These calculated values have been blurred a little, so none is exact

At the approximate HSE06 level, F on O's site next to Zr on Al's site in α-Al2O3 in R-3c shows a binding energy (positive if they attract) (between neutral defects) of 2.04 eV.